Machine-learning estimates, not calculations

1. HgIn (01-12)/LiI (100) interface: ML-predicted r2SCAN+rVV10 (remark: this method failed a lab check: work of separation) work per unit area to separate the interface into two free surfaces 0.3 J/m^2
2. Cmcm SrSn(010) on I4/mmm NbPd3(112): ML-predicted r2SCAN+rVV10 work per unit area to separate the interface into two free surfaces 1.8 J/m^2
3. P3121 GaAsO4(0001) on R-3m Ba3As2O8(0001): ML-predicted r2SCAN+rVV10 work per unit area to separate the interface into two free surfaces 1.2 J/m^2
4. CrO2 (100)/ZnGa2O4 (100) interface: ML-predicted r2SCAN+rVV10 (remark: this method failed a lab check: work of separation) work per unit area to separate the interface into two free surfaces 1.6 J/m^2
5. LaS (100)/ZnIn2Te4 (100) interface: ML-predicted r2SCAN+rVV10 (remark: this method failed a lab check: work of separation) work per unit area to separate the interface into two free surfaces 0.8 J/m^2
6. Ti3InN (100)/PbSe (100) interface: ML-predicted r2SCAN+rVV10 (remark: this method failed a lab check: work of separation) work per unit area to separate the interface into two free surfaces 1.7 J/m^2
7. Mo5Si3 (100)/LaBi (100) interface: ML-predicted r2SCAN+rVV10 work per unit area to separate the interface into two free surfaces 2.1 J/m^2
8. Fm-3m LiI(110) on I4mm Pb2ZrTiO6(100) [perovskite (110)]: ML-predicted r2SCAN+rVV10 work per unit area to separate the interface into two free surfaces 0.8 J/m^2
9. ZnCO3 (10-14)/TeO3 (10-11) interface: ML-predicted r2SCAN+rVV10 work per unit area to separate the interface into two free surfaces 0.7 J/m^2
10. SiS2 (010)/LiCoO2 (10-14) interface: ML-predicted r2SCAN+rVV10 work per unit area to separate the interface into two free surfaces 0.4 J/m^2
11. I-4 Ti3Ge(110) on Im-3m Cr(100): ML-predicted r2SCAN+rVV10 work per unit area to separate the interface into two free surfaces 2.8 J/m^2
12. ScVO4 (100)/SnTe (110) interface: ML-predicted r2SCAN+rVV10 work per unit area to separate the interface into two free surfaces 0.5 J/m^2
13. Ti (0001)/Al2SiO5 (001) (andalusite type) stack: ML-predicted r2SCAN+rVV10 (remark: this method failed a lab check: a work of adhesion's change between two substrates) reversible work per unit area to separate the interface into two free surfaces 2.2 J/m^2
14. K (110)/SrVO3 (110) (cubic perovskite type) stack: ML-predicted r2SCAN+rVV10 (remark: this method has passed no lab check, and failed one on pairs that react) reversible work per unit area to separate the interface into two free surfaces 0.8 J/m^2
15. Ho (10-11)/TmIn3 (110) interface: ML-predicted r2SCAN+rVV10 work per unit area to separate the interface into two free surfaces 2.5 J/m^2
16. Cmce CoGe2(201) on P6/mmm YGa2(10-11): ML-predicted r2SCAN+rVV10 work per unit area to separate the interface into two free surfaces 2.1 J/m^2